# Values estimated by a neural network for materials that may not exist

ML-DFT-r2SCAN run on MgPt6Nb [P-421m] finished: modulus of elasticity in shear = 100 GPa
ML-DFT-r2SCAN run on In2PdRhSr [P2/m] finished: predicted electronic band gap = 0.00 eV
ML-r2SCAN+rVV10 run on film of cubic NdB6 (111) on fcc Cu (111), fit 4 (remark: this method failed a lab check) finished: W_sep = 2.30 J m-2
ML-DFT-r2SCAN run on chalcopyrite MgSiSb2 finished: average LTC at 300 K excluding isotope scattering, from r2SCAN Boltzmann transport calculations = 12.0 W/(m K)